Estimates only: a machine-learned model predicted what each named method would give, and no value below is a calculation or measurement. Some random noise has been added.

For Cu(111) deposited over a sheet density of 1.3e15 Si atoms per cm² on Si-ended X1 oxyorthosilicate-type La2SiO5(010) (remark: this method failed a lab check: a work of adhesion's change between two substrates), the relaxed interfacial work of separation expected from ML-estimated r2SCAN+rVV10 is 0.7 J/m2.
If ML-estimated r2SCAN is used for an extra W atom between lattice sites at the boundary between Ge(001) and a film of IrSn (remark: an idealized interface), the resulting interface segregation energy (referenced to the dopant inside the semiconductor, negative if the best interface site attracts it) is -2.6 eV.
Within the ML-estimated r2SCAN approximation, the work of separation (relaxed separated slabs minus the joined interface, per unit area, with the impurity on its preferred side) for an overlayer of Cu(111) on rock salt-type LiF(110) with 6.3 atoms/nm² of O at the buried interface (remark: not checked against measurements) takes the value 0.4 J/m².
The entry for the Ru_i defect attached to the Zn3V complex in germanium records the ML-estimated HSE06 interstitial binding energy (relative to the existing neutral cluster and a distant neutral interstitial, positive if bound) as 2.4 eV.
Using ML-estimated HSE06, we find that the stepwise interstitial binding energy for the Na_i defect bound to the vacancy-dopant cluster S2V in Ge (remark: all defects neutral) is 2.22 eV.
Note on the CuPd(110)/rutile-type GeO2(110) junction incorporating F at 1.9 atoms per nm² (remark: this method failed a lab check: a work of adhesion's change between two substrates): interfacial work of separation with ML-estimated r2SCAN+rVV10 is about 1.4 J/m².
